Neural-network predictions for possibly hypothetical materials:

With ML-r2SCAN, we obtain for the a-SiO2/a-HfO2 interface with Al–Ra oxide interlayer (cation ratio 75:25) (remark: a learned potential made the glass; this method failed a lab check; the HfO2 is largely crystalline) a threshold voltage shift of -0.332 V.

With ML-r²SCAN+rVV10 with HSE06 band edges, we obtain for the Nb2CS2/1L MoSi2N4 junction (remark: this method failed a lab check) an electron injection barrier of 1.90 eV.

Calculations on NiBa3S4 (No. 58) with ML-HSE06 yield an estimated band-gap energy of 1.90 eV.

With ML-r²SCAN with HSE06's shift, we obtain for amorphous antimony-phosphorus-tellurium-selenium (11 at.% Sb, 17 at.% P, 31 at.% Te and 41 at.% Se) (remark: a learned potential made the glass; this method failed a lab check) an estimated optical band gap (Tauc) of 0.94 eV.

With ML-r²SCAN+rVV10, we obtain for C7H9ClN4O4S (No. 2) a hole effective mass m_p* of 10.1 m₀.

With ML-r²SCAN+rVV10, we obtain for C4H7P8NaO3 (No. 2) a conduction-band effective mass of 3.4 m₀.

With ML-r2SCAN, we obtain for ZrTiH2F2 (Cmm2) a compression modulus of 103 GPa.

With ML-r²SCAN+rVV10 with HSE06 band edges, we obtain for substitutional fluorine on the sulfur site in ordered Sb2Se2.5S0.5 (No. 11) (remark: further charges may be stable) a transition level ε(0/1-) measured from the VBM of 1.01 eV.